Estimates for ideal, clean interfaces

Fd-3m LaRh2(110) on P6/mmm MgB2(10-11) by estimated r²SCAN+rVV10 => work of separation 3.09 J/m²